ML estimates for real and hypothetical materials

ML-r2SCAN+rVV10 predicts that a neutral S vacancy in Li2CeSnS4 in P2/m has a change in total supercell magnetisation on introducing a vacancy of 0.22 Bohr magnetons. ML-r²SCAN gives a neutral N vacancy in GaNb2N3 in P-3m1 a change in total supercell magnetisation on introducing a vacancy of 0.00 Bohr magnetons.